Estimates for ideal, clean interfaces

Crystal & Theory & Remark & Ideal work of separation [J m-2] \\
\hline
P4/mbm Nb3Si2(110) on P21 Te2O5(001) & estimated r²SCAN+rVV10 & this method failed a lab check: work of separation & 2.73 \\
Pm-3m CuAu3(100) on a Fm-3m Cu(110) substrate & estimated r²SCAN+rVV10 & - & 3.22 \\
P6222 NbSi2(10-11) on a Pm-3m NdCd(111) substrate & estimated r²SCAN+rVV10 & - & 2.69 \\
Fm-3m Ag(100) on a Cmmm BiTi8O7(010) substrate & estimated r²SCAN+rVV10 & - & 1.53 \\
Ag(111) on MoSi2(110) (molybdenum disilicide structure) & estimated r²SCAN+rVV10 & this method has passed no lab check, and failed one on pairs that react & 2.23 \\
Fm-3m Pt(110) on Fm-3m GeTe(110) & estimated r²SCAN+rVV10 & this method failed a lab check: work of separation & 2.96 \\
P4/nmm ZrSiSe(001) on P-4m2 Ga2AsP(001) [zincblende (100)] & estimated r²SCAN+rVV10 & this method failed a lab check: work of separation & 0.29 \\
P-3m1 HfTe2(0001) on I41/a SrWO4(112) & estimated r²SCAN+rVV10 & this method failed a lab check: work of separation & 0.32 \\
Pm-3m TmAu(100) on a Fd-3m Bi2Ru2O7(100) substrate & estimated r²SCAN+rVV10 & - & 4.47 \\
Pnma NiGe(001) on a Fm-3m Pt(100) substrate & estimated r²SCAN+rVV10 & - & 4.12 \\
Fm-3m Fe3Si(111) on a Fm-3m BaSe(100) substrate & estimated r²SCAN+rVV10 & this method failed a lab check: work of separation & 1.14 \\
Fm-3m YH2(111) on Fd-3m NdMg2(111) & estimated r²SCAN+rVV10 & - & 1.46 \\
I41/amd TbVO4(100) on P-3m1 MgCl2(0001) & estimated r²SCAN+rVV10 & - & 0.3 \\
P63/mmc Ta2GaC(0001) on a P63/mmc ScTe(10-10) substrate & estimated r²SCAN+rVV10 & - & 1.61 \\
Cmcm Fe3Al2Si4(010) on a P63/m Nb3Se4(10-10) substrate & estimated r²SCAN+rVV10 & - & 2.08 \\
P6/mmm CoSn(0001) on R-3m Ti8C5(01-12) & estimated r²SCAN+rVV10 & - & 3.57 \\
film of Y(0001) on B-terminated AlB2(0001) (aluminium diboride type) & estimated r²SCAN+rVV10 & this method has passed no lab check, and failed one on pairs that react & 4.3 \\
Fm-3m HoS(100) on P4/mmm NbRu(110) & estimated r²SCAN+rVV10 & - & 2.39 \\
P63/mmc Mg(0001) on a Pm-3m SrZrO3(110) substrate & estimated r²SCAN+rVV10 & this method failed a lab check: work of separation & 1.09 \\
P42/mnm IrO2(101) on a Cmcm CaTi2O4(021) substrate & estimated r²SCAN+rVV10 & - & 4.29 \\
Fd-3m YRh2(111) on a P3112 V6C5(0001) substrate & estimated r²SCAN+rVV10 & - & 4.34 \\
Cmcm VB(010) on a Pnnm InS(010) substrate & estimated r²SCAN+rVV10 & this method failed a lab check: work of separation & 3.05 \\
Fm-3m TbTe(100) on an I4/m Nb4N5(001) substrate & estimated r²SCAN+rVV10 & - & 1.15 \\
Fm-3m NbN(100) on a Pm-3m BaMoO3(100) substrate & estimated r²SCAN+rVV10 & - & 2.14 \\